At the ML-HSE06 hybrid DFT level, TaV15Si8O56 in Pmn21 shows a predicted energy gap of 3.5 eV. According to ML-HSE06 hybrid DFT, Ni6As2S in #189 has a predicted energy gap of 0.0 eV. According to ML-HSE06 hybrid DFT, Ti10Sn3Bi11Sb3 in #12 has a predicted energy gap of 0.0 eV. According to ML-HSE06 hybrid DFT, BeHg7In8P8S8 in P1 has a predicted energy gap of 1.0 eV. At the ML-HSE06 hybrid DFT level, Ac2CoNi3As2O13 in P-1 shows a predicted energy gap of 2.8 eV. According to ML-HSE06 hybrid DFT, Tl2NaFeF6 in Fm-3m has a predicted energy gap of 4.2 eV. According to ML-HSE06 hybrid DFT, KSbP2S6 in #2 has a predicted energy gap of 2.8 eV. At the ML-HSE06 hybrid DFT level, BaAlH5 in Pna21 shows a predicted energy gap of 3.7 eV. According to ML-HSE06 hybrid DFT, Ag8SeS5 in #65 has a predicted energy gap of 0.0 eV. At the ML-HSE06 hybrid DFT level, V2H4OPF in #2 shows a predicted energy gap of 1.6 eV. According to ML-HSE06 hybrid DFT, W5Ru2B14 in #63 has a predicted energy gap of 0.0 eV. According to ML-HSE06 hybrid DFT, Ge2S3F in #146 has a predicted energy gap of 2.6 eV. According to ML-HSE06 hybrid DFT, Ra3Sr2Nb8O25 in P21/m has a predicted energy gap of 3.6 eV. At the ML-HSE06 hybrid DFT level, Ba2Sr2Zr2Sc2O11 in #12 shows a predicted energy gap of 4.7 eV. According to ML-GW (G0W0@r²SCAN), La3NiInS7 in #173 has a predicted energy gap of 2.6 eV. At the ML-HSE06 hybrid DFT level, TlLiI2 in C2/c shows a predicted energy gap of 3.6 eV.